Surrogate-model predictions

| Compound | Space group | Case | Functional | Remark | Result |
|---|---|---|---|---|---|
| β-Ga2O3 | - | Ti_Ga-Ti_Ga complex | ML-predicted HSE06 | - | neutral-state association energy 0 eV |
| o-HfO2 | Pca21 | Si replacing a Hf atom next to an extra, interstitial F atom | ML-predicted HSE06 | - | pair binding energy at total charge +1 0.73 eV |
| bixbyite In2O3 | - | Ni on In's site next to a vacancy of In | estimated HSE06 | shallow levels aren't counted | transition level below conduction band (+2/+1) 2.09 eV |
| zinc-blende SiGe | F-43m | substitutional As on the Si sublattice paired with a Cr_i interstitial, an ordered alloy | surrogate HSE06 | - | binding energy evaluated at the conduction band's bottom 0.31 eV |
| diamond cubic Si | Fd-3m | interstitial Na paired with an O interstitial | ML-predicted HSE06 | - | charge-conserving binding energy for Na_i(+1) + O_i(0) → Na_i–O_i(+1) 0.35 eV |
| bixbyite Y2O3 | - | diffusing Ni interstitials with charge +1 | ML-estimated r2SCAN | - | rate-limiting migration barrier 0.92 eV |
| quartz-type GeO2 | - | C_Ge substitutional defect with interstitial Na as its nearest neighbour | ML-HSE06 | - | binding energy of the neutral pair 1.41 eV |
| alpha-Al2O3 | R-3c | Fe_Al-Fe_Al complex | ML-predicted HSE06 | shallow levels aren't counted | -2/-3 thermodynamic level (from VBM) 7.8 eV |
| 4H-SiC | - | Cl_C-Sn_Si complex | ML-estimated HSE06 | - | pair binding energy at total charge 0 0.36 eV |
| HfZrO4 | Pc | Sc_Hf substitution paired with titanium substituting for zirconium, an ordered alloy | ML-estimated HSE06 | - | defect-pair binding energy for Sc_Hf(-1) + Ti_Zr(0) → Sc_Hf–Ti_Zr(-1) 0.09 eV |
| α-quartz SiO2 | - | B on Si's site next to Te on O's site | ML-estimated HSE06 | - | energy gain upon B_Si(+1) + Te_O(+2) → B_Si–Te_O(+3) 4.02 eV |
| rock-salt MgO | - | F at an O site paired with Y substituting for Mg | ML-predicted HSE06 | shallow levels aren't counted | transition level above valence band (+1/0) 5.95 eV |
| zinc-blende ZnSe | - | Cl on Se's site next to Sn on Zn's site | surrogate HSE06 | - | charge-conserving binding energy for Cl_Se(+1) + Sn_Zn(+2) → Cl_Se–Sn_Zn(+3) -0.93 eV |
| wurtzite AlN | - | complex of Ti on the Al site and a C interstitial | estimated HSE06 | shallow levels aren't counted | charge transition level (-1/-2) below the conduction band minimum 0.78 eV |
| Si2N2O | Cmc21 | Bi in interstitial configuration in charge state +1, orthorhombic | ML-predicted r2SCAN | - | migration barrier 0.93 eV |
| zinc-blende AlAs | F-43m | nearest-neighbor pair of a La atom occupying an Al site and Cl at an As site | ML-estimated HSE06 | - | binding energy for all-neutral constituents 0.77 eV |
| diamond | - | Be on C's site next to Be on C's site | surrogate HSE06 | shallow levels aren't counted | 0/-1 level relative to the VBM 1.9 eV |
| wurtzite ZnO | - | complex of C at an O site and a Sn_Zn substitution | ML-HSE06 | shallow levels aren't counted | E(+2/+1) − E_VBM 0.73 eV |
| bulk 2H-WS2 | - | extra Fe atom between lattice sites in the first coordination shell of Mo occupying one W site | estimated HSE06 | - | binding energy (positive if they attract) (between neutral defects) -0.05 eV |
| β-Si3N4 | - | extra Fe atom between lattice sites and one Ga atom in place of a host N atom on neighbouring sites | ML-HSE06 | shallow levels aren't counted | 0/-1 ionization level above the VBM 4.03 eV |
| rhombohedral perovskite LaAlO3 | - | C at a site normally held by La directly beside an extra Ni atom between lattice sites | ML-HSE06 | shallow levels aren't counted | position of the +1/0 level above the VBM 3.32 eV |
| wurtzite GaN | - | Y replacing a Ga atom paired with Zn replacing a Ga atom | estimated HSE06 | - | fixed-charge binding energy for Y_Ga(0) + Zn_Ga(0) → Y_Ga–Zn_Ga(0) 0.12 eV |
| InGaZnO4 | P2/m | nearest-neighbour configuration of Zn on the Ga sublattice and B at a site normally held by Zn, an ordered alloy | ML-HSE06 | - | binding energy with pair and constituents neutral 2.89 eV |
| cubic BN | - | F on N's site next to Si on B's site | ML-predicted HSE06 | shallow levels aren't counted | ε(+2/+1) above the valence band maximum 2.15 eV |
| Ge | - | Ba_Ge + V_Ge complex in the -4 charge state, diamond-cubic | ML-estimated HSE06 | - | migration enthalpy 2.39 eV |
| HfSiO4 | I41/amd | substitutional Zr on the Hf site adjacent to In on the Si sublattice | surrogate HSE06 | - | binding energy (positive if they attract) (In_Si(-1) + Zr_Hf(0) → In_Si–Zr_Hf(-1)) 0.1 eV |
| Ni | Fm-3m | Te substituting Ni and migrating via a Ni vacancy, fcc | surrogate r2SCAN | - | migration energy 1.39 eV |
| bulk 2H-MoS2 | - | C_Mo-Sc_Mo complex | ML-predicted HSE06 | shallow levels aren't counted | transition level for -2/-3 relative to the VBM 1.11 eV |
| monoclinic ZrO2 | P21/c | complex of substitutional In on the Zr site and Ba on the Zr sublattice at nearest-neighbour separation | ML-predicted HSE06 | - | charge-conserving binding energy for Ba_Zr(0) + In_Zr(-1) → Ba_Zr–In_Zr(-1) 0.82 eV |
| zinc-blende GaAs | - | lutetium substituting for gallium beside beryllium replacing a gallium atom | surrogate HSE06 | - | binding energy (positive if they attract) (between neutral defects) 0.1 eV |
| hexagonal La2O3 | - | complex of substitutional O on the La sublattice and an extra, interstitial C atom | ML-HSE06 | - | complex binding energy, O_La(+1) + C_i(+4) → O_La–C_i(+5) 1.09 eV |
| zinc-blende GaP | - | Si_Ga-Sr_Ga complex | surrogate HSE06 | shallow levels aren't counted | (+1/0) level measured from the valence band maximum 0.03 eV |